Learned estimates of DFT results for known or invented materials (not calculations):

crystal, space group, functional, real part of the relative permittivity at 633 nm
WRuB, C2/m, ML-r²SCAN, 9.4